These calculated values have been blurred a little, so none is exact.

Method: approximate HSE06; property: segregation energy (from the interior of AlAs); structure: N_As at the AlAs/GaAs(001) interface (areal density 1.56 × 10¹⁴ cm⁻²); value: about -0.04 eV.
We consider Be replacing Al or In at the interface of In₀.₅Al₀.₅As grown on InP(001) (areal density 1.43 × 10¹⁴ cm⁻²), for which the approximate r2SCAN segregation energy (from the interior of InP) is -0.14 eV.
Within approximate r2SCAN, the segregation energy (from the interior of GaAs) for O replacing As or P at the interface of In₀.₅Ga₀.₅P grown on GaAs(001) (areal density 1.56 × 10¹⁴ cm⁻²) comes to -0.63 eV.
When In in place of Ge or Si at the interface of Si0.75Ge0.25 on Si(001) (1.69×10¹⁴ per cm²) (remark: the alloy is an ordered stand-in) is treated with approximate HSE06, the segregation energy (from the interior of Si0.75Ge0.25) is 0.03 eV.
The value we adopt for the approximate r2SCAN segregation energy (from the interior of In0.25Ga0.75N) of Bi_N at the In₀.₂₅Ga₀.₇₅N/GaN(0001) interface (areal density 0.95 × 10¹⁴ cm⁻²) is about 0.1 eV.
Note that the approximate HSE06 segregation energy (from the interior of Si) for a substitutional N impurity (Ge or Si site) at the Si₀.₇₅Ge₀.₂₅-on-Si(110) interface (areal density 1.19 × 10¹⁴ cm⁻²) (remark: another sort of site lies lower; the alloy is an ordered stand-in) is about -0.21 eV.
We report the approximate HSE06 segregation energy (from the interior of InP) for Mg replacing Al or In at the interface of In₀.₅Al₀.₅As grown on InP(001) (areal density 1.43 × 10¹⁴ cm⁻²) as -0.1 eV.
We report the approximate r2SCAN segregation energy (from the interior of Si) for phosphorus substituted for germanium or silicon at the interface of Ge grown on Si(001) (areal density 1.69 × 10¹⁴ cm⁻²) as about 0.03 eV.
Here the segregation energy (from the interior of Ge) for Na as an interstitial at the interface of GaAs on Ge(001) (1.55×10¹⁴ per cm²) is given by approximate r2SCAN as about -0.06 eV.
Going by approximate r2SCAN, the segregation energy (from the interior of Si0.5Ge0.5) for substitutional Ga on Ge or Si sites at the Si₀.₅Ge₀.₅/Ge(001) interface (areal density 0.78 × 10¹⁴ cm⁻²) (remark: the alloy is an ordered stand-in) should be about -0.14 eV.
Using approximate r2SCAN, we find that the segregation energy (from the interior of GaAs) for Te in place of As at the interface of Al0.5Ga0.5As on GaAs(001) (0.78×10¹⁴ per cm²) is 0.03 eV.
We report the approximate HSE06 segregation energy (from the interior of Si0.5Ge0.5) for a substitutional In impurity (Ge or Si site) at the Si₀.₅Ge₀.₅-on-Si(110) interface (areal density 1.19 × 10¹⁴ cm⁻²) (remark: the alloy is an ordered stand-in) as about 0.1 eV.
